| Compound | Symmetry | Case | Method | Heat of solution from its element [eV] |
|---|---|---|---|---|
| alpha-Cr | - | dilute V dopant | ML-DFT-r2SCAN | 0.17 |
| Ru | No. 194 | dilute Zr dopant | ML-DFT-r2SCAN | -0.27 |